Surrogate-model predictions

Within ML-predicted r2SCAN+rVV10, the hexagonal MoP (10-10)/tetragonal TiAlN2 (001) [rock salt (100)] interface is found to have a work of separation (WoS) of 2.42 J/m².